RhGeTe (#61) by ML-r2SCAN -> electron band mass 0.6 m_e
PrV2O6(IO3) (#176) by ML-r2SCAN -> electron band mass 6 m_e
MgAu2SnS4 (#3) by ML-r2SCAN -> electron band mass 0.4 m_e
Tl2SrI4 (C2/m) by ML-r2SCAN+rVV10 -> electron band mass 0.5 m_e
Sn10F11BrO2 (#35) by ML-r2SCAN+rVV10 -> electron band mass 0.9 m_e
Cd2ZnI6 (Cm) by ML-r2SCAN -> electron band mass 0.5 m_e
Na2PaS3 (C2/m) by ML-r2SCAN -> electron band mass 8 m_e
Ba2(S2O5)(SO3) (P-1) by ML-r2SCAN -> electron band mass 6 m_e
Bi2Ge3Se6 (#166) by ML-r2SCAN -> electron band mass 0.22 m_e
Ge19H25PO8 (#1) by ML-r2SCAN+rVV10 -> electron band mass 1.9 m_e
MgSb2S4 (#8) by ML-r2SCAN -> electron band mass 0.4 m_e
FrScSe2S2 (#43) by ML-r2SCAN+rVV10 -> electron band mass 0.7 m_e
Hf5ZrTi12O36 (#194) by ML-r2SCAN -> electron band mass 4 m_e
TlV3O8 (#147) by ML-r2SCAN -> electron band mass 3 m_e
KGd2Cl4 (#12) by ML-r2SCAN -> electron band mass 4 m_e
Zn4Se3O11(SeO3) (C2) by ML-r2SCAN -> electron band mass 1.3 m_e
C2H4CdCl2N4 (#14) by ML-r2SCAN+rVV10 -> electron band mass 1.2 m_e
RbBaBiBr6 (#163) by ML-r2SCAN+rVV10 -> electron band mass 2.2 m_e
Sr3Ca2O5 (#166) by ML-r2SCAN -> electron band mass 0.6 m_e
C12H14CdN4O7S (#9) by ML-r2SCAN+rVV10 -> electron band mass 10 m_e
SrAgCuSiTe4 (#82) by ML-r2SCAN -> electron band mass 0.4 m_e
Rb4Si2Po2Se2SO (#18) by ML-r2SCAN+rVV10 -> electron band mass 0.5 m_e
LiC3N3H4Cl (#204) by ML-r2SCAN+rVV10 -> electron band mass 4 m_e
SiAsTe3 (#148) by ML-r2SCAN+rVV10 -> electron band mass 0.18 m_e